{"compound": "K8ZrMo6O24", "space_group": "C2/m", "system": "(110) surface", "method": "ML-r2SCAN meta-GGA", "surface formation energy [J/m²]": 0.28}